Machine-learning estimates:

InGa3Ge4Te2O18 (space group C2/m) / ML-r2SCAN, quasi-harmonic to first order / mean linear thermal expansion coefficient at 300 K from r2SCAN 5 10⁻⁶/K
ThZn9InCu19Pt3 (space group P3m1) / ML-r2SCAN, quasi-harmonic to first order / mean linear thermal expansion coefficient at 300 K from r2SCAN 16 10⁻⁶/K